Estimates, from a fitted model

For each compound: ML-estimated temperature of fusion [kelvins]; ML-estimated Debye temperature Θ_D [K]; ML-estimated volume per atom [Å³/atom]; ML-estimated shear modulus [GPa]; ML-estimated formation enthalpy [eV/atom]
TiPd2 = 1700 300 15.06 54 -0.58
Ge5Zr0.05Ta0.95 = 1100 370 17.67 78 -0.13
CuLi(PSe3)2 = 760 180 23.1 12.1 -0.37
P4/mbm EuB4 = 2500 610 10.90 111 -0.55
InCu3 = 1200 270 13.94 38.0 -0.06
copper diiodide (P3m1) = 650 130 32.2 8.7 -0.22
beryllium arsenide = 1800 500 14.31 55 -0.28
As15Au = 730 250 22.5 25.5 0.03
HfTi2 = 1900 290 19.28 44.4 -0.03
Tm26Ru8Co9 = 1200 210 21.3 30.4 -0.38
NaNdSnO4 = 1900 430 13.65 58 -2.66
Nb3Ni2 = 1700 370 15.08 78 -0.18
Pna21 KAlS2 = 1300 270 24.9 12.8 -1.56
iron monoantimonide = 1300 320 17.70 57 -0.08
RhAs4 = 1200 360 18.68 74 -0.36
Ni3Sb2S2 = 1100 260 16.79 32.0 -0.40
H7Co4 = 900 640 5.93 76 0.05
P63/mmc Ba0.505Ca0.505AgSb = 1300 230 28.0 29.1 -0.78
ScTe2 = 1600 220 27.5 27.2 -1.12
P4/mbm YAl4 = 1400 410 19.50 37.5 -0.36
I3N = 310 100 36.8 5.3 0.35
Ir4Br2O5 = 1300 220 15.36 37.2 -0.61
Hf8Pd = 2000 210 21.5 44.6 -0.21
La26Pt8Pb9 = 1500 150 30.6 20.8 -0.91